Machine-learning estimates for real and hypothetical materials (not simulated directly).

When amorphous Si0.38Sr0.35Y0.27OxNy (N/(N+O) = 0.07) is calculated with ML-DFT-r2SCAN (remark: a learned potential made the glass), the formation energy is -3.2 eV/atom.
We ran ML-DFT-r2SCAN on amorphous Si0.4Mg0.3Ta0.16Al0.14O1.71 (remark: a learned potential made the glass) and found that its formation energy is -3.0 eV/atom.
When amorphous Si0.57Ti0.43OxNy (N/(N+O) = 0.16) is calculated with ML-DFT-r2SCAN (remark: a learned potential made the glass), the formation energy is -2.6 eV/atom.
We ran ML-r2SCAN+D3 on amorphous Sb5Se39Si56 (remark: a learned potential made the glass) and found that its formation energy is -0.2 eV/atom.
We ran ML-DFT-r2SCAN on amorphous La67Si27Ta6 oxide (remark: a learned potential made the glass) and found that its formation energy is -3.5 eV/atom.
We ran ML-DFT-r2SCAN on amorphous Si0.82La0.13Ti0.05OxNy (N/(N+O) = 0.4) (remark: a learned potential made the glass) and found that its formation energy is -2.2 eV/atom.
When amorphous Sr0.68Si0.32OxNy (N/(N+O) = 0.39) is calculated with ML-DFT-r2SCAN (remark: a learned potential made the glass), the formation energy is -2.2 eV/atom.
When amorphous Si0.59Sr0.23Mg0.18OxNy (N/(N+O) = 0.14) is calculated with ML-DFT-r2SCAN (remark: a learned potential made the glass), the formation energy is -2.8 eV/atom.
We ran ML-DFT-r2SCAN on amorphous SrO–SiO<sub>2</sub>–TiO<sub>2</sub> (47 mol% SrO, 36 mol% SiO<sub>2</sub>, 17 mol% TiO<sub>2</sub>) (remark: a learned potential made the glass) and found that its formation energy is -3.2 eV/atom.
When amorphous As44Ga10S14Se32 is calculated with ML-r2SCAN+D3 (remark: a learned potential made the glass), the formation energy is -0.1 eV/atom.
When amorphous Sr0.37Al0.35Ta0.23Si0.05O1.57 is calculated with ML-DFT-r2SCAN (remark: a learned potential made the glass), the formation energy is -3.2 eV/atom.
When amorphous Ge42Te34Ga24 is calculated with ML-r2SCAN+D3 (remark: a learned potential made the glass), the formation energy is -0.1 eV/atom.
When amorphous Ta48Ti31Y21 oxynitride with 31% N is calculated with ML-DFT-r2SCAN (remark: a learned potential made the glass), the formation energy is -2.4 eV/atom.
We ran ML-r2SCAN+D3 on amorphous Ge4S23Ta16Te57 (remark: a learned potential made the glass) and found that its formation energy is -0.3 eV/atom.
When amorphous Ga18Ge9Se59Si14 is calculated with ML-r2SCAN+D3 (remark: a learned potential made the glass), the formation energy is -0.4 eV/atom.
We ran ML-DFT-r2SCAN on amorphous Sb91Mg9 oxynitride with 29% N (remark: a learned potential made the glass) and found that its formation energy is -1.3 eV/atom.
When amorphous Ge35S50Si15 is calculated with ML-r2SCAN+D3 (remark: a learned potential made the glass), the formation energy is -0.3 eV/atom.
When amorphous Ge28As19Se43Te10 is calculated with ML-r2SCAN+D3 (remark: a learned potential made the glass), the formation energy is -0.1 eV/atom.
When amorphous Y0.47Mg0.34Ta0.19O1.52 is calculated with ML-DFT-r2SCAN (remark: a learned potential made the glass), the formation energy is -3.3 eV/atom.
When amorphous Al0.39Si0.33Mg0.28O1.525 is calculated with ML-DFT-r2SCAN (remark: a learned potential made the glass), the formation energy is -3.0 eV/atom.
When amorphous As13Ge8Te79 is calculated with ML-r2SCAN+D3 (remark: a learned potential made the glass), the formation energy is 0.1 eV/atom.
When amorphous Si31Sb7Se62 is calculated with ML-r2SCAN+D3 (remark: a learned potential made the glass), the formation energy is -0.3 eV/atom.
We ran ML-r2SCAN+D3 on amorphous As24Ga7Te69 (remark: a learned potential made the glass) and found that its formation energy is 0.1 eV/atom.
We ran ML-DFT-r2SCAN on amorphous Si0.95Sc0.05O1.975 (remark: a learned potential made the glass) and found that its formation energy is -2.9 eV/atom.